Output of a DFT surrogate for possibly hypothetical materials (not first-principles results)

Nb1 O4 Tl3 (space group P63), (12-30) surface plane | ML-DFT-r2SCAN | γ_surf 0.17 J/m²
I4/m Nb21S8(100) contact to Fm-3m HoN(100) | ML-r2SCAN+rVV10 with HSE06 band edges (remark: this method failed a lab check; 4f levels left out) | n-type barrier height -0.22 eV
Nb1 O2 Tl1 Y1 (space group P-3m1), (0001) surface plane | ML-DFT-r2SCAN | vacuum work function 3.99 eV
Ba4La16Ni20Sn37Sb3 (space group Cm), (20-3) surface | ML-DFT-r2SCAN | H adsorption energy (r2SCAN) -0.39 eV
glassy As43Te29Se28 | ML-r2SCAN+rVV10 (remark: a learned potential made the glass) | ρ 4.93 g cm⁻³
amorphous SiO2–HfO2 dielectric stack incorporating a layer of In–Ce–O with cation fractions of 50% In and 50% Ce | ML-DFT-r2SCAN (remark: a learned potential made the glass; this method failed a lab check; the HfO2 is largely crystalline) | gate threshold voltage shift -0.342 V
Ga1 S4 Sc1 Zn1 (space group I-4) | ML-r2SCAN, quasi-harmonic to first order | average linear CTE at 300 K (r2SCAN) 5.4 10⁻⁶/K
Hg0.3125Mg0.6875Se/Al0.25Ga0.75Sb on InAs(110) | ML-HSE06 + SOC (remark: this method failed a lab check) | VBM of Hg0.3125Mg0.6875Se relative to Al0.25Ga0.75Sb -1.67 eV
I4/mmm WSi2(001) deposited on P63/mmc Ta4AlC3(0001) | ML-r2SCAN+rVV10 (remark: this method failed a lab check) | work of separation W_sep 4.71 J/m²
Amm2 BaTiO3(010) on Pnma SrGd2O4(100) | ML-r2SCAN+rVV10 (remark: this method failed a lab check) | work of separation W_sep 1.10 J/m²
amorphous Ta0.9Y0.1O2.4 on 4H-SiC | ML-r2SCAN with hybrid band edges (remark: a learned potential made the glass; this method failed a lab check) | conduction band offset (Ta0.9Y0.1O2.4 relative to 4H-SiC) 0.34 eV
SrNdAlGeO6 (space group P42/m), interstitial Ru | an ML model of the study of a defect (r2SCAN, against HSE06's band edges) (remark: further charges may be stable) | energy of formation of the defect with the Fermi energy at the gap centre, in the growth limit that favours it 8.10 eV
Na2 Pu1 S4 Sc1 (space group P2/m) | ML-DFT-HSE06 | estimated band-gap energy 2.07 eV
Br23 Co2 Cs9 Hf3 S2 (space group C2/c) | ML-r2SCAN+rVV10 | m_e* 15.7 m₀
amorphous In69Ta14Sn10Zn7 oxide | ML-r2SCAN+rVV10 (remark: a learned potential made the glass) | modulus of elasticity 108 GPa
Ca1 Ge2 O5 (space group P-1) | ML-DFT-r2SCAN | average linear thermal expansivity at T = 300 K 8.0 10⁻⁶/K